Estimates for ideal, clean interfaces

film of face-centered cubic Pd(111) on orthorhombic Ag₂BaSnS₄(010); ML-r2SCAN+rVV10 (remark: this method failed a lab check: work of separation); work of separation: 1.7 J/m²
film of cubic VN(100) on rhombohedral BaTiO₃(112̄0); ML-r2SCAN+rVV10 (remark: this method failed a lab check: work of separation); work of separation: 1.1 J/m²
film of face-centered cubic Th(110) on rock-salt NiO(100); ML-r2SCAN+rVV10 (remark: this method failed a lab check: work of separation); work of separation: 1.1 J/m²
film of monoclinic Cu₆Sn₅(110) on tetragonal ZrAl₃(001); ML-r2SCAN+rVV10; work of separation: 2.4 J/m²
R-3m NaYS2(0001) on P-3m1 SrMg2Sb2(0001); ML-r2SCAN+rVV10; work of separation: 0.5 J/m²
film of Mn5Si3-type Ti₅Si₃(0001) on orthorhombic ZrSi(001); ML-r2SCAN+rVV10; work of separation: 2.9 J/m²
film of TaN(101̄1) [P6̄m2] on InSe(0001) [P6̄m2]; ML-r2SCAN+rVV10 (remark: this method failed a lab check: work of separation); work of separation: 2 J/m²
film of B2 ThTe(110) on B2 HoHg(110); ML-r2SCAN+rVV10; work of separation: 2 J/m²